Estimates for ideal, clean interfaces

Formula; Method; Remark; W_sep [J/m²]
Pt2Ge(11-21)/DyNiSb(110); estimated r2SCAN+rVV10; this method failed a lab check: work of separation; 2.43
BaF2(111)/BiI3(0001); estimated r2SCAN+rVV10; -; 0.26
AgMg(110) on LiTaO3(10−10) (lithium niobate structure); estimated r2SCAN+rVV10; this method failed a lab check: a work of adhesion's change between two substrates; 0.94
R-3m KErS2(10-14) on I4/mmm La2O2Te(103); estimated r2SCAN+rVV10; -; 1.08
Pm-3m ScAl3(110) on Fm-3m ZrB12(110); estimated r2SCAN+rVV10; -; 3.68
R-3m Bi2Se3(0001) on Immm Li2PdO2(001); estimated r2SCAN+rVV10; -; 0.39
HoHg(110)/KPrS2(10-14); estimated r2SCAN+rVV10; this method failed a lab check: work of separation; 0.92
Rh2P(111)/YOF(0001); estimated r2SCAN+rVV10; this method failed a lab check: work of separation; 0.55
RuO2(101)/TlF(001); estimated r2SCAN+rVV10; this method failed a lab check: work of separation; 0.71
Fm-3m Al(100) on Pnma BiCuS2(001); estimated r2SCAN+rVV10; this method failed a lab check: work of separation; 1.04
ZrSi(001)/Ca2Ga2O5(010); estimated r2SCAN+rVV10; this method failed a lab check: work of separation; 2.24
LaB6(111)/Ta5N6(0001); estimated r2SCAN+rVV10; -; 2.11
WO2(111)–Fe(110) interface; estimated r2SCAN+rVV10; this method has passed no lab check, and failed one on pairs that react; 2.58
LiZn(111)/Th(111); estimated r2SCAN+rVV10; -; 1.53
Fd-3m ZnAl2S4(110) on P42/mnm MnF2(110); estimated r2SCAN+rVV10; -; 0.68
TaB(010)/AgGaTe2(101); estimated r2SCAN+rVV10; this method failed a lab check: work of separation; 2.73
I-43d Cu15Si4(100) on I4/mcm V5Si3(110); estimated r2SCAN+rVV10; -; 3.83
Ti2O(0001)/Ba3SnO(110); estimated r2SCAN+rVV10; -; 1.27
TiAl3(001)/Fe2B(001); estimated r2SCAN+rVV10; -; 4.29
Re(10-10)/Ti(10-11); estimated r2SCAN+rVV10; -; 5.38
NbAs(001)/LiOH(001); estimated r2SCAN+rVV10; this method failed a lab check: work of separation; 0.92
ScPd3(111)/SrPd5(0001); estimated r2SCAN+rVV10; -; 3.62
Ga(010) on TiSi2(010) (C49 structure); estimated r2SCAN+rVV10; this method has passed no lab check, and failed one on pairs that react; 2.16
LaOCl(001)/BaZrN2(001); estimated r2SCAN+rVV10; -; 0.48